Estimates, from a fitted model

Columns: ML-estimated bandgap [eV]; ML-estimated incompressibility [gigapascals]; ML-estimated T_m [K]; ML-estimated highest Γ-point phonon frequency [cm-1]
Ba0.01Sr5.99SSe5 (space group C2/m), 3.72, 48.1, 2200, 190
Be2EuSb2, 0.59, 51, 1500, 430
Fe2O12P3Pr, 2.64, 89, 1400, 1200
Fe2BiAgO5, 1.85, 122, 1400, 670
CuIn0.87Al0.13S2, 1.62, 71, 1300, 410
Bi21In19Pb4S68Tl8, 1.34, 39.0, 1000, 320
MgNa2O7Ta2 (space group Cmcm), 4.23, 121, 1700, 880
CsPb0.4Sn0.6I3, 1.31, 14.6, 780, 110
Cd0.19Zn0.81Se, 2.38, 61, 1600, 230
Cl6Hg3S2Sn, 3.16, 18.2, 600, 390
SnSb0.3Bi1.7Te4, 0.21, 34.3, 850, 150
AgGa0.65In0.35Se2, 1.58, 48.8, 1100, 250
AgCl3INaRb2, 3.63, 18.8, 720, 230
Ge0.273Sn0.641Mn0.086Te0.9S0.1, 0.49, 34.0, 790, 200
Al1.92Fe0.08O3, 4.79, 227, 2100, 840
Ca5O16Sn3Ta2, 4.30, 157, 2300, 800
Na0.74Sr2.26CdSb2, 0.84, 35.6, 1300, 180
tellurium tetrabromide, 2.41, 10.4, 450, 230
NaCd0.98Zn0.02P, 1.14, 45.9, 1100, 260
OPdSe, 1.08, 56, 1000, 550
In0.99Ga0.01P, 1.39, 69, 1300, 320
AsCaK, 1.27, 28.7, 1400, 220
BaGdBr0.02Cl4.98, 5.85, 35.9, 990, 250
CsKZnSn3Se8 (space group P212121), 2.05, 17.8, 920, 270